Surrogate-model predictions

Calculations on Pr2O2S (0001) (P-3m1) deposited on GaGeTe (0001) (R-3m) with ML-estimated r²SCAN+rVV10 yield a work of separation of 0.4 J/m². Calculations on WSi-ended W5Si3 (110) (W5Si3 structure) covered by Fe (110) with ML-estimated r²SCAN+rVV10 (remark: this method has passed no lab check, and failed one on pairs that react) yield a work of separation of 4.9 J/m². Calculations on AlN (0001)A (P63mc) deposited on Li2O (111) (Fm-3m) with ML-estimated r²SCAN+rVV10 yield a work of separation of 2.4 J/m². Calculations on PtSn (10-11) (P63/mmc) deposited on Co2B (101) (I4/mcm) with ML-estimated r²SCAN+rVV10 yield a work of separation of 3.1 J/m². With ML-estimated r²SCAN+rVV10, we obtain for MoO2 (101) (P42/mnm) deposited on SrSn2As2 (0001) (R-3m) a work of separation of 0.8 J/m². With ML-estimated r²SCAN+rVV10, we obtain for W (100) (Im-3m) deposited on ZnAl2S4 (100) (Fd-3m) (remark: this method failed a lab check: work of separation) a work of separation of 2.6 J/m². Calculations on Pt2Te3 (0001) (R-3m) deposited on Na (110) (Im-3m) with ML-estimated r²SCAN+rVV10 yield a work of separation of 0.9 J/m². Calculations on FeCo (110) (Pm-3m) deposited on BiO2 (100) (C2/c) with ML-estimated r²SCAN+rVV10 (remark: this method failed a lab check: work of separation) yield a work of separation of 1.4 J/m². Calculations on Bi2Ru2O7 (100) (Fd-3m) deposited on Bi2Ir2O7 (100) (Fd-3m) with ML-estimated r²SCAN+rVV10 yield a work of separation of 3 J/m². With ML-estimated r²SCAN+rVV10, we obtain for Ru (0001) (P63/mmc) deposited on RbTbSe2 (10-14) (R-3m) (remark: this method failed a lab check: work of separation) a work of separation of 1.5 J/m². Calculations on HfC (100) (Fm-3m) deposited on GeO2 (10-11) (P3121) with ML-estimated r²SCAN+rVV10 (remark: this method failed a lab check: work of separation) yield a work of separation of 1.7 J/m². With ML-estimated r²SCAN+rVV10, we obtain for Cu3Au (111) (Pm-3m) deposited on ZnV2O6 (001) (C2/m) (remark: this method failed a lab check: work of separation) a work of separation of 0.9 J/m².